A fitted model's guesses for possibly hypothetical materials

| compound | theory | remark | work of separation with slabs frozen at the interface geometry [J/m2] |
|---|---|---|---|
| Ni₃Zr gate electrode on alumina | ML-r2SCAN | a learned potential made the glass | 2.23 |
| Al₃Pt gate electrode on silica | ML-r2SCAN | a learned potential made the glass | 0.90 |
| Pt₃Bi gate electrode on zirconia | ML-r2SCAN | a learned potential made the glass | 0.55 |
| crystalline OsV gate electrode on zirconia, interfacial oxygen 7 nm⁻² | ML-r2SCAN | a learned potential made the glass | 3.10 |
| crystalline Hf3TaC4 on amorphous HfO2 with 4.5 O/nm² between them | ML-r2SCAN | a learned potential made the glass | 3.48 |
| crystalline Cd₃TiN₄ gate electrode on hafnium oxide | ML-r2SCAN | a learned potential made the glass | 2.06 |
| crystalline Zr₃WC₄ gate electrode on hafnium silicate | ML-r2SCAN | a learned potential made the glass | 1.25 |
| PtCr on amorphous ZrO2 | ML-r2SCAN | a learned potential made the glass | 2.63 |
| crystalline Ru3NiN4 on amorphous ZrO2 | ML-r2SCAN | a learned potential made the glass | 1.81 |
| Cd₃Al gate electrode on hafnium oxide, interfacial oxygen 4.5 nm⁻² | ML-r2SCAN | a learned potential made the glass | 3.30 |
| Ca₃Ni gate electrode on hafnium oxide | ML-r2SCAN | a learned potential made the glass | 2.71 |
| crystalline HfLu gate electrode on zirconia, interfacial oxygen 7 nm⁻² | ML-r2SCAN | a learned potential made the glass | 4.29 |
| largely disordered Tl₃Mo gate electrode on hafnium oxide | ML-r2SCAN | a learned potential made the glass | 0.62 |
| TcIr gate electrode on alumina | ML-r2SCAN | a learned potential made the glass | 1.88 |
| crystalline AgMo gate electrode on hafnium oxide | ML-r2SCAN | a learned potential made the glass | 1.44 |
| CuSb gate electrode on silica | ML-r2SCAN | a learned potential made the glass | 0.04 |